Task: estimate the ML-r2SCAN with HSE06 band edges result for a substitutional mercury impurity at the antimony site in Ba2BiSbO6 (space group #12) (in the growth limit that most favours this defect) (remark: further charges may be stable).
Answer: formation energy with Fermi level in mid gap 1.0 eV

Q: What does ML-DD-RSH-CAM give for a substitutional barium impurity at the rubidium site in Rb2K4Zn2O5 (space group #12) (remark: further charges may be stable)?
A: The transition level above valence band (+1/0) is 5.0 eV.

Task: estimate the ML-DFT-r2SCAN result for amorphous Sc50Si50 oxide (remark: a learned potential made the glass).
Answer: predicted gap with tail states 4.3 eV

Task: estimate the ML-r2SCAN+U result for KNiAsF6 (space group #143).
Answer: mean electron mass 19 electron masses